These calculated values have been blurred a little, so none is exact

MgO [Fm-3m], complex of substitutional F on the O sublattice and N in place of one O atom | approximate HSE06 (remark: F_O–N_O(+4) may not be converged) | pair binding energy at total charge +4 -0.39 eV